To the reader: each result here is what a machine-learned model estimates the named functional would give, not a calculation or measurement. Some random noise has been added.

When one Pd atom in place of a host Ti atom and the Zr_Ti substitutional defect side by side in SrTiO3 (I4/mcm) (remark: all defects neutral) is treated with ML-predicted HSE06, the defect-pair binding energy is 0.4 eV.
Evaluating the binding energy (neutral pair relative to its separate neutral parts, positive if bound) for the nearest-neighbour pair of an interstitial W atom and vanadium at a site normally held by Al in α-Al2O3 with ML-predicted HSE06 gives 3.4 eV.
We consider GaN (P63mc) containing the Sc_Ga substitutional defect and one Ti atom in an interstitial position as nearest neighbours (remark: all defects neutral), for which the ML-predicted HSE06 binding energy is 1.1 eV.
With exchange and correlation described by ML-predicted HSE06, the neutral-state binding energy for InGaZnO4 containing the Re-on-Ga substitution and the Y_Zn substitutional defect as nearest neighbours is -0.1 eV.
The table lists the ML-predicted HSE06 binding energy (energy released when two neutral defects form a neutral pair) for a defect pair in ZnO (P63mc) with Na on the Zn sublattice next to an interstitial Hf atom as 4.2 eV.
Q: What is the ML-predicted HSE06 neutral-pair binding energy (positive when the pair is more stable than its separate neutral parts) for one Fe atom in place of a host Cu atom paired with an extra Al atom between lattice sites at nearest-neighbour distance in cuprite Cu2O? A: about 1.9 eV.
Density functional theory with ML-predicted HSE06 puts the binding energy (separated minus paired, all defects neutral) for Bi substituting for O as a nearest neighbour of one Li atom in an interstitial position in fluorite CeO2 at 1.6 eV.
This section concerns a complex of Na on the Ti sublattice and one Te atom in place of a host O atom at nearest-neighbour separation in rutile TiO2 (remark: all defects neutral), whose pair binding energy in ML-predicted HSE06 is 3.86 eV.
Evaluating the binding energy (separated minus paired, all defects neutral) for a defect pair in GaN with substitutional vanadium on the Ga site next to Se on the N sublattice with ML-predicted HSE06 gives 0.38 eV.
For a single Cl atom replacing As with Se occupying one As site as its nearest neighbour in zinc-blende BAs, the neutral binding energy (referenced to the two isolated neutral defects, positive if pairing is favoured) at the ML-predicted HSE06 level of theory is 0.5 eV.
This section concerns Pd on the In sublattice with a single C interstitial as its nearest neighbour in InP (F-43m) (remark: all defects neutral), whose binding energy in ML-predicted HSE06 is 1.9 eV.
